Calculated results with some random noise added

Formula; System; Theory; Result
monoclinic HfO2; Sc on Hf's site next to interstitial Cu; approximate HSE06; pair binding energy (Sc_Hf(-1) + Cu_i(+1) → Sc_Hf–Cu_i(0)) 0.5 eV
corundum (Al2O3); Ca_Al-Ti_Al pair; approximate HSE06; pair binding energy for a Fermi level at mid-gap 0.79 eV